orthorhombic ordered Hg<sub>0.6</sub>Mg<sub>0.4</sub>Se<sub>0.8</sub>S<sub>0.2</sub> in No. 44 was studied in ML-r²SCAN, where its r2SCAN high-frequency relative permittivity equals 7.44.
Within ML-r2SCAN+rVV10 with HSE06 band edges, the RbHoS<sub>2</sub>(0001)/WS<sub>2</sub>(0001) interface (remark: 4f levels left out) is found to have a ΔE<sub>v</sub> (RbHoS<sub>2</sub> relative to WS<sub>2</sub>) of 0.92 eV.
Within an ML model of a dielectric-dependent hybrid + spin-orbit coupling, La<sub>0.5</sub>Bi<sub>0.5</sub>Al<sub>0.75</sub>Sc<sub>0.25</sub>O<sub>3</sub>/LaAl<sub>x</sub>Sc<sub>1−x</sub>O<sub>3</sub> (x = 0.5), pseudomorphic on Na<sub>0.5</sub>Ag<sub>0.5</sub>Ta<sub>0.5</sub>Nb<sub>0.5</sub>O<sub>3</sub>(001) (remark: this method failed a lab check) is found to have a ΔE<sub>c</sub> (LaAl<sub>0.5</sub>Sc<sub>0.5</sub>O<sub>3</sub> relative to La<sub>0.5</sub>Bi<sub>0.5</sub>Al<sub>0.75</sub>Sc<sub>0.25</sub>O<sub>3</sub>) of 1.87 eV.
Within ML-r²SCAN, SrCa2O3 in P-3m1 (remark: without LO-TO splitting) is found to have a highest optical phonon frequency at Γ of 501 cm⁻¹.